ML-DFT-r2SCAN gives hafnium vanadate [Pm] (remark: without LO-TO splitting) an ω_max(Γ) of 1053 cm-1.
ML-DFT-r2SCAN predicts that VMnCd₂N₄ [Pmn2₁] has a modulus of elasticity in shear of 35.7 GPa.
ML-r2SCAN with HSE06 band edges gives the Vac_Ta defect in TaAlNa₂O₅ [Cc] (at the defect's most favorable μ limit) (remark: further charges may be stable) a defect formation energy E^f for a mid-gap Fermi level of 5.08 eV.
ML-DFT-r2SCAN gives Rh₂As₃ [I4/mmm] a plasma energy ħω_p of 4.74 eV.